PtIr4V (#216) by ML-r²SCAN => permittivity at 633 nm (ε1) -13
Al3V4Ti2C3 (#15) by ML-r²SCAN => permittivity at 633 nm (ε1) 6
SnPdU (#216) by ML-r²SCAN => permittivity at 633 nm (ε1) 8
RhAsS3 (P21/m) by ML-r²SCAN+rVV10 => permittivity at 633 nm (ε1) 12
Ga2Ag3La (#12) by ML-r²SCAN => permittivity at 633 nm (ε1) -7
Au4MgBaSi2 (#166) by ML-r²SCAN => permittivity at 633 nm (ε1) -3
PdIn3Al3Nb8 (#12) by ML-r²SCAN => permittivity at 633 nm (ε1) 2
Sc6BeS8 (#225) by ML-r²SCAN => permittivity at 633 nm (ε1) 1